Surrogate-model predictions for materials that may not exist (not simulated directly):

ML-r2SCAN+rVV10 predicts that Ru(0001) on Ta2Si(112) (CuAl2 structure) (remark: this method failed a lab check) has a work of separation of 5.1 J/m². ML-r2SCAN+rVV10 gives Ru(0001) on Ta2Si(101) (CuAl2 structure) (remark: this method failed a lab check) a work of separation of 5.2 J/m². ML-r2SCAN+rVV10 gives Fe(110) in contact with Ta2C(01−11) (anti-CdI2 structure) (remark: this method failed a lab check) a work of separation of 4.2 J/m². ML-r2SCAN+rVV10 predicts that CuZn(110) in contact with ThO2(110) (fluorite structure) (remark: this method failed a lab check) has a work of separation of 0.9 J/m². ML-r2SCAN+rVV10 predicts that Ni(001) on YB6(111) (calcium hexaboride structure) (remark: this method failed a lab check) has a work of separation of 3.3 J/m². ML-r2SCAN+rVV10 gives Li(110) on TaSi2(0001) (C40 structure) (remark: this method failed a lab check) a work of separation of 2.1 J/m². ML-r2SCAN+rVV10 predicts that Os(0001) in contact with TaSi2(11−21) (C40 structure) (remark: this method failed a lab check) has a work of separation of 4.9 J/m². ML-r2SCAN+rVV10 gives Zn(0001) in contact with HfO2(111) (baddeleyite structure) (remark: this method failed a lab check) a work of separation of 0.6 J/m². ML-r2SCAN+rVV10 predicts that Ca(111) in contact with ZnTiO3(10−14) (ilmenite structure) (remark: this method failed a lab check) has a work of separation of 2.1 J/m². ML-r2SCAN+rVV10 predicts that Pb(111) on ZnAl2O4(001) (spinel structure) (remark: this method failed a lab check) has a work of separation of 0.4 J/m². ML-r2SCAN+rVV10 predicts that Ba(110) on MoN(10−11) (δ-MoN structure) (remark: this method failed a lab check) has a work of separation of 2.1 J/m². ML-r2SCAN+rVV10 predicts that CuAu(101) in contact with BaO-ended BaSnO3(001) (cubic perovskite structure) (remark: this method failed a lab check) has a work of separation of 0.7 J/m². ML-r2SCAN+rVV10 gives Fe(110) in contact with V-ended V3Si(111) (A15 structure) (remark: this method failed a lab check) a work of separation of 4.3 J/m². ML-r2SCAN+rVV10 gives Rh(001) on ZnO(11−20) (wurtzite structure) (remark: this method failed a lab check) a work of separation of 1.9 J/m². ML-r2SCAN+rVV10 predicts that Cd(0001) in contact with ZrO2-ended BaZrO3(001) (cubic perovskite structure) (remark: this method failed a lab check) has a work of separation of 0.7 J/m². ML-r2SCAN+rVV10 predicts that Cu(001) in contact with LaOCl(001) (matlockite structure) (remark: this method failed a lab check) has a work of separation of 0.5 J/m². ML-r2SCAN+rVV10 gives Co(0001) on Ta2O5(110) (B-type pentoxide structure) (remark: this method failed a lab check) a work of separation of 1.3 J/m². ML-r2SCAN+rVV10 gives Ni(001) in contact with YTaO4(010) (M′-fergusonite structure) (remark: this method failed a lab check) a work of separation of 1.1 J/m². ML-r2SCAN+rVV10 predicts that Cd(0001) on ScB2(10−11) (aluminium diboride structure) (remark: this method failed a lab check) has a work of separation of 1.6 J/m². ML-r2SCAN+rVV10 predicts that Pb(111) on Mo2N(100) (anti-anatase structure) (remark: this method failed a lab check) has a work of separation of 1.8 J/m². ML-r2SCAN+rVV10 gives Au(111) in contact with MgGa2O4(001) (spinel structure) (remark: this method failed a lab check) a work of separation of 0.7 J/m². ML-r2SCAN+rVV10 gives CuPd(110) in contact with TaB(101) (CrB structure) (remark: this method failed a lab check) a work of separation of 3.9 J/m². ML-r2SCAN+rVV10 predicts that Pd(001) in contact with Ta-ended TaN(0001) (tungsten carbide structure) (remark: this method failed a lab check) has a work of separation of 5.9 J/m². ML-r2SCAN+rVV10 predicts that Ga(010) in contact with ScPO4(100) (zircon structure) (remark: this method failed a lab check) has a work of separation of 0.5 J/m². ML-r2SCAN+rVV10 predicts that Nb(110) in contact with LaPO4(001) (monazite structure) (remark: this method failed a lab check) has a work of separation of 1.2 J/m². ML-r2SCAN+rVV10 predicts that Tl(0001) in contact with Sc-ended ScB2(11−21) (aluminium diboride structure) (remark: this method failed a lab check) has a work of separation of 1.3 J/m². ML-r2SCAN+rVV10 gives CuAu(101) in contact with MoSi2(110) (molybdenum disilicide structure) (remark: this method failed a lab check) a work of separation of 2.7 J/m². ML-r2SCAN+rVV10 gives Na(110) in contact with Cu2O(111) (cuprite structure) (remark: this method failed a lab check) a work of separation of 1.4 J/m². ML-r2SCAN+rVV10 predicts that Cu(111) on Y2SiO5(−111) (X2 oxyorthosilicate structure) (remark: this method failed a lab check) has a work of separation of 1.0 J/m². ML-r2SCAN+rVV10 gives Mo(110) on Ca-ended CaSnO3(010) (orthorhombic perovskite structure) (remark: this method failed a lab check) a work of separation of 1.3 J/m². ML-r2SCAN+rVV10 gives Ti(0001) in contact with K-ended KMgF3(001) (cubic perovskite structure) (remark: this method failed a lab check) a work of separation of 0.6 J/m². ML-r2SCAN+rVV10 predicts that Pd(111) in contact with Mo5Si3(101) (W5Si3 structure) (remark: this method failed a lab check) has a work of separation of 4.4 J/m².